# Approximate values from a learned model for materials that may not exist (not first-principles results)

Q: What does ML-DFT-r2SCAN give for TaLa5 in P4/mmm?
A: The unscreened free-electron (Drude) plasma energy is 3.29 eV.

Q: What does ML-DFT-r2SCAN give for Mg3V2In2Mo2Rh5 in Cmcm, orthorhombic?
A: The unscreened free-electron (Drude) plasma energy is 2.72 eV.

Q: What does ML-DFT-r2SCAN give for intermetallic CoNi in P-6m2, hexagonal?
A: The unscreened free-electron (Drude) plasma energy is 6.99 eV.

Task: estimate the ML-DFT-r2SCAN result for intermetallic Sr4LiAl3Cu in R3m, rhombohedral.
Answer: unscreened free-electron (Drude) plasma energy 2.48 eV

Q: What does ML-DFT-r2SCAN give for calcium thallium arsenide (CaTl4As3) in P4/mmm, tetragonal?
A: The unscreened free-electron (Drude) plasma energy is 3.76 eV.

Q: What does ML-DFT-r2SCAN give for intermetallic TaCuAl in Amm2, orthorhombic?
A: The unscreened free-electron (Drude) plasma energy is 2.46 eV.

Task: estimate the ML-DFT-r2SCAN result for intermetallic BaRuRh2Ga4 in R-3m, rhombohedral.
Answer: unscreened free-electron (Drude) plasma energy 3.70 eV

Q: What does ML-DFT-r2SCAN give for niobium titanium ruthenium boride (Nb2TiRu5B2) in P4/mbm, tetragonal?
A: The unscreened free-electron (Drude) plasma energy is 2.93 eV.

Q: What does ML-DFT-r2SCAN give for intermetallic Ta8MoW2 in C2/m, monoclinic?
A: The unscreened free-electron (Drude) plasma energy is 5.74 eV.

Q: What does ML-r²SCAN+rVV10 give for ordered YSe0.5S0.5 in R-3m, rhombohedral?
A: The unscreened free-electron (Drude) plasma energy is 4.03 eV.

Task: estimate the ML-DFT-r2SCAN result for ordered ScGa0.5In0.5 in P4/mmm, tetragonal.
Answer: unscreened free-electron (Drude) plasma energy 3.90 eV

Q: What does ML-DFT-r2SCAN give for Co5Zn2SiGa2 in P4/mbm?
A: The unscreened free-electron (Drude) plasma energy is 3.05 eV.